Estimates, from a fitted model

Columns: ML-estimated formation energy [eV per atom]; ML-estimated total thermal conductivity [W m⁻¹ K⁻¹]
K$_{3}$GaH$_{6}$: -0.27 1.83
Yb$_{2}$SbO$_{2}$: -2.7 7.4
As$_{2}$Co$_{3}$: -0.24 4.81
FeTe$_{0.133}$S$_{1.197}$: -0.54 2.69
Rb$_{2}$GeI$_{6}$: -0.9 0.447
monoclinic Na$_{2}$GeC$_{4}$S$_{8}$ (space group C2/c, #15): -0.24 1.76
CaH$_{12}$S$_{6}$Cl$_{2}$: -0.53 1.33
Li$_{21}$Ho$_{2}$Nb$_{3}$N$_{14}$: -1.0 2.84
trigonal Na$_{3}$O (space group P$\bar{3}$1m, #162): -1.0 64
NaFeAg$_{2}$GeF$_{10}$: -2.3 0.99
Ca$_{5}$P$_{2}$O$_{10}$: -3.3 3.28
monoclinic CuIn(SiO$_{3}$)$_{2}$ (space group C2/c, #15): -2.4 4.17
EuSe$_{6}$O$_{13}$: -1.3 1.98
Ti7Cd2O16: -3.0 2.29
Gd$_{2}$AsHO$_{5}$: -2.7 2.07
FeH2S2: -0.36 3.55